Output of a DFT surrogate for real and hypothetical materials

Fm-3m Pt(100)/Pnma TiSi(001) stack, fit 2 | ML-r2SCAN+rVV10 (remark: this method failed a lab check) | work of separation: 5.06 J/m²
NOGdF4 in Pnma, no. 62, (001) surface | ML-r2SCAN+rVV10 | valence band maximum below the vacuum level: 7.97 eV
Fm-3m CaO(100)/Pnma CS(100) junction | ML-r2SCAN+rVV10 with HSE06 band edges | valence band offset E_v(film) − E_v(substrate): 1.46 eV
a-HfO2 with a crystalline W3Rh metal gate | ML-DFT (r2SCAN) (remark: a learned potential made the glass; this method failed a lab check) | effective work function (EWF): 4.16 eV
Gd7O12 in R-3, neutral O vacancy, O-rich | ML-DFT (r2SCAN) | defect formation enthalpy ΔH_f: -0.15 eV
CsTe in P-6m2, no. 187 | ML-r2SCAN+rVV10 (remark: without LO-TO splitting) | highest Γ-point phonon frequency: 156 cm^-1
ThNaCsCl6 in P-31c, no. 163 | ML-r2SCAN+rVV10 | ΔH_f: -2.45 eV atom⁻¹
Zn2Au5Mg in Immm, no. 71 | ML-DFT (r2SCAN) | ΔH_f: -0.25 eV atom⁻¹
Pd12HfMg3 in P4/mmm, no. 123 | ML-DFT (r2SCAN) | ΔH_f: -0.57 eV atom⁻¹
film of Mo(110) on Pb-ended PbTiO3(100) (tetragonal perovskite type) | ML-r2SCAN+rVV10 with HSE06 band edges | barrier height Φ_Bn: 0.69 eV
non-crystalline GeSbSe (atomic ratio Ge:Sb:Se = 38:17:45) | ML-r2SCAN+rVV10 (remark: a learned potential made the glass) | Young modulus: 29.6 GPa
Sr2Eu2ZnO in P42/nmc, (001) surface | ML-RPBE | ΔE_N (RPBE): -0.70 eV